At the ML-DFT-r2SCAN level, the (001) facet of Sr2BV3O11 (P-1, no. 2) (from the bulk band edges) shows an ionization potential of 7.33 eV.